Estimates, from a fitted model

Columns: ML-estimated bandgap [eV]; ML-estimated enthalpy of formation from the elements [eV/atom]; ML-estimated ε_∞
MnLa2O4: 3.14 -3.3 4.53
Ag2KTiF6 [No. 225]: 3.46 -2.6 2.51
TlNbS3: 0.87 -0.9 9.4
B2CdS4: 3.48 -0.59 5.5
Na3P8: 2.05 -0.30 6.3
CoTaO3: 2.68 -2.4 5.00
CsNbMo2O7: 1.44 -2.4 5.3
Sr3B1.92Ga0.08N4: 3.34 -1.2 3.91
CsPb2Cl1.83Br3.17: 3.92 -1.4 4.23
Li0.91Zn0.09Ge1.8Ga0.2N3: 3.68 -0.52 4.54
VAs0.6Bi0.4Se2O8: 2.48 -1.4 4.11
InGaZn0.99Mg0.01O4: 3.38 -2.0 3.71
Na11Nb3Sb2S16: 2.18 -1.1 5.2
Li2O0.85Sb0.15 [Fm-3m]: 3.81 -1.8 3.71
Nd2Co2Se2O3: 1.42 -2.2 6.2
Ca2.4Tb1.6Bi3: 0.15 -1.0 13.0